Estimates, from a fitted model

# ML-estimated highest Γ-point phonon frequency [cm⁻¹]; ML-estimated modulus of rigidity [GPa]
PrOF, 440 58
W(BrO)$_2$, 950 16
CuSn$_2$I, 180 16
Hg2K2O12Te3, 800 39
KO$_6$SbTb$_2$, 720 61
TiSe$_3$S$_8$, 490 8
Y$_5$Ge$_{1.99}$Sb$_{1.01}$, 220 46
Cu$_{0.92}$Ni$_{0.08}$C$_2$N$_3$, 2400 7.0
ScBiPd, 200 41
Cu$_2$TeS$_3$, 370 23
Cs2PdSe2, 230 11
K$_2$CdSiO$_4$, 910 25
Li$_2$Mn$_3$CoNi$_{0.64}$O$_{7.36}$, 630 64
Bi$_{0.7}$Sb$_{0.3}$ (R$\bar{3}$m, rhombohedral), 120 15
YRh$_3$N, 470 79
ZnNi2(AsO4)2, 910 54
Hf4AlN3, 550 120
Cd$_2$Si, 210 33
La$_{0.97}$Ba$_{0.03}$CrO$_3$, 710 100
KAgNi$_2$, 290 20
Na2P3, 480 16
NaNbI$_6$, 210 6.1
CaMg$_{0.8}$Fe$_{0.2}$SiO$_4$, 990 48
GdGa$_3$(NO$_3$)$_4$, 1300 22
IrTiSe, 310 67
CsV$_5$Te$_8$, 270 19
FeAs2O4, 820 22
YCS$_3$, 1100 23
LiFeSeClO$_5$, 980 22
NaZnH$_3$N$_2$, 2800 19
Ta1.92Ru0.08FeO6, 880 80
Er0.56Y0.44FeO3, 670 80